Estimated by a model fitted to DFT

At the ML-predicted HSE06 level, a nearest-neighbor pair of a Hf_Zn substitution and a Be_Zn substitution in wurtzite ZnO (P63mc) shows a neutral complex dissociation energy of 0.16 eV. According to estimated HSE06, the first-neighbour pair formed by an extra Ni atom between lattice sites and the Be-on-Zr substitution in monoclinic ZrO2 (P21/c) has a binding energy of the complex formed via Be_Zr(-2) + Ni_i(+1) → Be_Zr–Ni_i(-1) of 1.78 eV. At the surrogate HSE06 level, the In_Si-O_i complex in β-Si3N4 shows an energy gain upon In_Si(-1) + O_i(-2) → In_Si–O_i(-3) of -0.78 eV. According to ML-estimated HSE06, substitutional hafnium on the oxygen sublattice beside boron on the hafnium site in HfZrO4 (Pc) (an ordered alloy) has a pair binding energy (B_Hf(-1) + Hf_O(+6) → B_Hf–Hf_O(+5)) of 4.21 eV. At the estimated HSE06 level, a complex of the Se-on-O substitution and a single F atom replacing O at nearest-neighbour separation in polar orthorhombic HfO2 (remark: shallow levels aren't counted) shows a transition level below conduction band (-1/-3) of 0.29 eV. According to surrogate HSE06, a single B atom replacing Si and one In atom in place of a host Si atom side by side in hafnon, HfSiO4 (remark: shallow levels aren't counted) has a E(0/-1) − E_VBM of 1.42 eV. At the ML-HSE06 level, Be on the In site paired with Re replacing a Zn atom in crystalline InGaZnO4, with Ga and Zn ordered in rows (remark: shallow levels aren't counted) shows a position of the +2/+1 level above the VBM of 2.03 eV. According to ML-predicted r2SCAN, migration of interstitial Cr in ZnSe (F-43m) (zinc-blende, charge +1) has a migration energy of 0.42 eV.